Al alloyed with F (T = 650 K); ML-r2SCAN; Gibbs free energy of grain boundary segregation: -0.74 eV
Tl in Ru at 550 K; ML-r2SCAN; Gibbs free energy of grain boundary segregation: -0.97 eV
Ta alloyed with Tl (T = 500 K); ML-r2SCAN; Gibbs free energy of grain boundary segregation: -0.54 eV
Ru alloyed with K (T = 800 K); ML-r2SCAN; Gibbs free energy of grain boundary segregation: -1.70 eV
Ru alloyed with Y (T = 550 K); ML-r2SCAN; Gibbs free energy of grain boundary segregation: -1.13 eV
Mo alloyed with Tl (T = 750 K); ML-r2SCAN; Gibbs free energy of grain boundary segregation: -1.33 eV
Au alloyed with O (T = 500 K); ML-r2SCAN; Gibbs free energy of grain boundary segregation: -0.39 eV
Cu alloyed with Sc (T = 700 K); ML-r2SCAN; Gibbs free energy of grain boundary segregation: -0.80 eV
lithium in hexagonal close-packed cobalt at 400 K; ML-r2SCAN; Gibbs free energy of grain boundary segregation: -0.24 eV
Ru alloyed with C (T = 900 K); ML-r2SCAN; Gibbs free energy of grain boundary segregation: -1.03 eV
Cu alloyed with P (T = 750 K); ML-r2SCAN; Gibbs free energy of grain boundary segregation: -0.84 eV
W alloyed with K (T = 600 K); ML-r2SCAN; Gibbs free energy of grain boundary segregation: -2.72 eV